Task: estimate the ML-r²SCAN result for NiSi2 on H-terminated diamond(111).
Answer: interface energy 0.16 J/m²

Q: What does ML-r²SCAN give for the AuZn–zinc oxide (000-1) interface?
A: The interface energy is 0.77 J/m².

Task: estimate the ML-r²SCAN result for the Er5Si3–silicon(001) interface, with Hf segregated at the interface.
Answer: interface energy 0.47 J/m²

Task: estimate the ML-r²SCAN result for MgLa on SiGe(110).
Answer: interface energy -1.28 J/m²

Task: estimate the ML-r²SCAN result for the TiPt3–O-terminated diamond(001) interface.
Answer: interface energy -2.23 J/m²

Q: What does ML-r²SCAN give for the YGa6–cadmium sulfide (0001) interface?
A: The interface energy is -0.69 J/m².

Task: estimate the ML-r²SCAN result for the nickel monoaluminide–InGaAs2(001) interface.
Answer: interface energy 1.29 J/m²

Q: What does ML-r²SCAN give for the titanium aluminum carbide 312–Ga2AsP(001) interface?
A: The interface energy is -0.87 J/m².

Q: What does ML-r²SCAN give for the VNi2Ga–silicon(001) interface, with Bi segregated at the interface?
A: The interface energy is 0.52 J/m².

Task: estimate the ML-r²SCAN result for ScSb on Si(110).
Answer: interface energy 0.93 J/m²

Task: estimate the ML-r²SCAN result for the ScIr–gallium nitride (000-1) interface.
Answer: interface energy 1.39 J/m²

Q: What does ML-r²SCAN give for the YGe–Ga2AsSb(001) interface?
A: The interface energy is -0.28 J/m².

Q: What does ML-r²SCAN give for the hafnium carbide–gallium arsenide (110) interface?
A: The interface energy is 0.73 J/m².

Task: estimate the ML-r²SCAN result for the trinickel silicide–indium arsenide (001) interface.
Answer: interface energy 1.25 J/m²

Q: What does ML-r²SCAN give for the tantalum disilicide–N-terminated diamond(111) interface?
A: The interface energy is 5.07 J/m².

Task: estimate the ML-r²SCAN result for the ZrNi–4H-SiC(000-1) interface.
Answer: interface energy 1.26 J/m²